Estimates for ideal, clean interfaces

hexagonal Ti₃Al(10-10) grown on hexagonal TaS₂(0001)
functional: ML-predicted r2SCAN+rVV10
work of separation: 3.09 J/m²

Ibam Ba2ZnAs2(010) on I41/amd ThSiO4(100)
functional: ML-predicted r2SCAN+rVV10
work of separation: 0.78 J/m²

tetragonal YB₄(100) grown on hexagonal LaSeF(10-12)
functional: ML-predicted r2SCAN+rVV10
remark: this method failed a lab check: work of separation
work of separation: 1.66 J/m²

tetragonal Hf₅Te₄(110) grown on cubic K₂Se(110)
functional: ML-predicted r2SCAN+rVV10
remark: this method failed a lab check: work of separation
work of separation: 0.74 J/m²

Pnma NiGe(101) on R-3m Sr2NBr(0001)
functional: ML-predicted r2SCAN+rVV10
remark: this method failed a lab check: work of separation
work of separation: 0.41 J/m²

cubic RhSi(110) grown on cubic Nb(110)
functional: ML-predicted r2SCAN+rVV10
work of separation: 4.11 J/m²

cubic KI(110) grown on rhombohedral KErS₂(0001)
functional: ML-predicted r2SCAN+rVV10
work of separation: 0.34 J/m²

Fm-3m Al(111) on P63/mmc Co(10-10)
functional: ML-predicted r2SCAN+rVV10
work of separation: 3.8 J/m²

tetragonal MoSi₂(001) grown on tetragonal SrGa₄(112)
functional: ML-predicted r2SCAN+rVV10
work of separation: 2.09 J/m²

hexagonal Tl(10-10) grown on cubic Al(110)
functional: ML-predicted r2SCAN+rVV10
work of separation: 1.04 J/m²

tetragonal Zr₃Te(100) grown on tetragonal CaGeN₂(001)
functional: ML-predicted r2SCAN+rVV10
remark: this method failed a lab check: work of separation
work of separation: 3.05 J/m²

rhombohedral Bi₃Se₄(0001) grown on hexagonal BaAgP(0001)
functional: ML-predicted r2SCAN+rVV10
remark: this method failed a lab check: work of separation
work of separation: 0.69 J/m²

hexagonal MoP(10-10) grown on tetragonal Rb₂HgO₂(001)
functional: ML-predicted r2SCAN+rVV10
remark: this method failed a lab check: work of separation
work of separation: 0.44 J/m²

Pm-3m HoRh(110) on P6/mmm NbB2(11-20)
functional: ML-predicted r2SCAN+rVV10
work of separation: 3.47 J/m²

rhombohedral RbLaSe₂(10-14) grown on monoclinic LaTaO₄(001)
functional: ML-predicted r2SCAN+rVV10
work of separation: 0.65 J/m²

R-3c LaCuO3(01-12) on Pnma Cr3C2(001)
functional: ML-predicted r2SCAN+rVV10
work of separation: 5.74 J/m²